Predictions of a model fitted to DFT for real and hypothetical materials (not simulated directly)

Calculations on ZrRu(100) grown on CdTe(100) with ML-r2SCAN+rVV10 (remark: this method failed a lab check) yield a work of separation of 2.4 J/m².
With ML-r2SCAN+rVV10, we obtain for trigonal SiO₂(101̄0) grown on Sc₂C(0001) (remark: this method failed a lab check) a work of separation of 3.7 J/m².
Calculations on Fm-3m BaTe(100) on C2221 Yb3NbO7(010) with ML-r2SCAN+rVV10 (remark: this method failed a lab check) yield a work of separation of 0.8 J/m².
With ML-r2SCAN+rVV10, we obtain for I4/mmm Hf3Te2(001) on P4/mmm FeNi(001) (remark: this method failed a lab check) a work of separation of 1.5 J/m².
Calculations on cubic ZrO₂(111) grown on LiF(100) with ML-r2SCAN+rVV10 (remark: this method failed a lab check) yield a work of separation of 0.5 J/m².
Calculations on C2/m NbAs2(20-1) on P41212 SiO2(100) with ML-r2SCAN+rVV10 (remark: this method failed a lab check) yield a work of separation of 1.7 J/m².
Calculations on BaO₂(001) grown on ScPd₃(111) with ML-r2SCAN+rVV10 (remark: this method failed a lab check) yield a work of separation of 2.3 J/m².
With ML-r2SCAN+rVV10, we obtain for I4/mmm Sr3Ti2O7(001) on Pm-3m YZn(100) (remark: this method failed a lab check) a work of separation of 1.8 J/m².
Calculations on MgI₂(0001) grown on LaMg₂(100) with ML-r2SCAN+rVV10 (remark: this method failed a lab check) yield a work of separation of 0.3 J/m².
Calculations on Na₂Te(110) grown on RuAs₂(001) with ML-r2SCAN+rVV10 (remark: this method failed a lab check) yield a work of separation of 0.9 J/m².
With ML-r2SCAN+rVV10, we obtain for CuAl₂(211) grown on FeNi₃(100) (remark: this method failed a lab check) a work of separation of 4.4 J/m².
Calculations on R-3m NaLuS2(0001) on P63/mmc WS2(0001) with ML-r2SCAN+rVV10 (remark: this method failed a lab check) yield a work of separation of 0.3 J/m².
Calculations on Pm-3m LaB6(111) on Fd-3m Si(110), fit 2 with ML-r2SCAN+rVV10 (remark: this method failed a lab check) yield a work of separation of 1.7 J/m².
Calculations on WP₂(010) grown on Si(100) with ML-r2SCAN+rVV10 (remark: this method failed a lab check) yield a work of separation of 1.8 J/m².
Calculations on CuAl(112̄) grown on ZrS₂(0001) with ML-r2SCAN+rVV10 (remark: this method failed a lab check) yield a work of separation of 0.9 J/m².
Calculations on VB₂(101̄1) grown on Ba₂MgWO₆(111) with ML-r2SCAN+rVV10 (remark: this method failed a lab check) yield a work of separation of 0.8 J/m².
Calculations on SrS(100) grown on InGa₃N₄(010) [wurtzite (11-20)] with ML-r2SCAN+rVV10 (remark: this method failed a lab check) yield a work of separation of 0.9 J/m².
Calculations on ScRh₃(110) grown on ferroelectric orthorhombic ZrO₂(100) with ML-r2SCAN+rVV10 (remark: this method failed a lab check) yield a work of separation of 2.2 J/m².
Calculations on NdSe₂(100) grown on cubic GeTe(100) with ML-r2SCAN+rVV10 (remark: this method failed a lab check) yield a work of separation of 0.6 J/m².
With ML-r2SCAN+rVV10, we obtain for Ni(111) grown on PbZrO₃(011) (remark: this method failed a lab check) a work of separation of 1.4 J/m².
Calculations on RbHoSe₂(101̄4) grown on Cu(111) with ML-r2SCAN+rVV10 (remark: this method failed a lab check) yield a work of separation of 1.1 J/m².
Calculations on Fddd Sc2S3(001) on Ia-3 Sc2O3(110) with ML-r2SCAN+rVV10 (remark: this method failed a lab check) yield a work of separation of 1.4 J/m².
Calculations on MgCu₂(111) grown on ZrN(100) with ML-r2SCAN+rVV10 (remark: this method failed a lab check) yield a work of separation of 2.0 J/m².
Calculations on HgI₂(001) grown on Bi₁₂SiO₂₀(110), coincidence cell 2 with ML-r2SCAN+rVV10 (remark: this method failed a lab check) yield a work of separation of 0.2 J/m².